# Estimates from a network trained on simulations for known or invented materials (not calculations)

ML-r2SCAN predicts that the (010) face of nickel monosilicide (NiSi) (Cmcm) has a surface energy of 1.5 J/m².
ML-HSE06 on a learned potential's paths predicts that V_La migration in Fe3LaAs3PO16 (Pm) (ion charge: 3, path: the easiest) has a migration barrier of 2.5 eV.
ML-r²SCAN+rVV10 gives C10H20O2Si (P-1) a formation energy of -0.3 eV per atom.
ML-r²SCAN+rVV10 gives HfCrCuS4 (P2/m) (for T = 300 K) an isotopically pure lattice thermal conductivity of 4 W/(m K).
ML-r2SCAN predicts that BiScS3 (Cc) has a bulk modulus of 35 GPa.
ML-r²SCAN+rVV10 predicts that I4/mmm NbPd3(001) on R-3m Sr3V2O8(0001) (remark: this method failed a lab check) has a work of separation of 1.3 J/m².
ML-r²SCAN+rVV10 predicts that La4S2I3 (P-3m1) has a formation energy of -2.0 eV per atom.
ML-HSE06 predicts that the (110) face of niobium pentoxide (Nb2O5) (Fdd2) (from the bulk band edges) has an ionization energy of 8.0 eV.
ML-HSE06 gives a vanadium substitutional on tellurium in SrSn5Te6 (C2/m) (remark: further charges may be stable) a transition level above valence band (+1/0) of 0.0 eV.
ML-r2SCAN gives the (100) surface of ZrNiZnIn (F-43m) a surface energy of 1.7 J/m².
ML-r2SCAN predicts that the (112) face of MoIr3 (Immm) has a surface energy of 2.7 J/m².
an ML model of a learned potential predicts that a-As3Te7 has a density of 5.6 g/cm³.
ML-r2SCAN predicts that Sc4Zn2AuGa (R-3m) has a shear modulus of 48 GPa.
ML-r²SCAN+rVV10 predicts that La6FeAs2 (P-62m) has a mean linear thermal expansion at 300 K of 12 ppm/K.
ML-r²SCAN with HSE06 band edges gives a PdGa5/Ge(001) stack (remark: this method failed a lab check) an electron barrier of 0.7 eV.
ML-r²SCAN+rVV10 predicts that Zn(0001) on Sb2O3(100) (valentinite structure) (remark: this method failed a lab check) has a work of separation of 0.3 J/m².
ML-r2SCAN predicts that PtAg2F6 (P42/mnm) has an electronic permittivity of 3.3.
ML-r²SCAN+rVV10 predicts that monolayer GaTe on an AuAl2(111) electrode has a unrelaxed work of separation of 0.4 J/m².
ML-r²SCAN with HSE06 band edges gives a NiAl/Si(110) stack, with interfacial Te (remark: this method failed a lab check) an electron barrier of 0.2 eV.
ML-r²SCAN+rVV10 with HSE06 band edges gives the RuO2(100) (P42/mnm)/AlGaN2(100) (Pmc21) [wurtzite (11-20)] interface (remark: this method failed a lab check) an electron barrier of 2.7 eV.
ML-r²SCAN+rVV10 predicts that monolayer ZrS3 on a Cu(110) electrode has a unrelaxed work of separation of 2.0 J/m².
ML-r2SCAN predicts that a dilute Si impurity in titanium (Ti) (P63/mmc) has a heat of solution from its element of -1.4 eV.
ML-HSE06 + SOC gives GaAs1−xSbx (x = 0.8125)/AlAs on GaAs(001) (remark: this method failed a lab check) a hole barrier from the first layer into the second of 1.6 eV.
ML-r²SCAN+rVV10 with HSE06 band edges gives Ni(111) on an ilmenite-structured ZnTiO3(0001) substrate an electron barrier of 2.1 eV.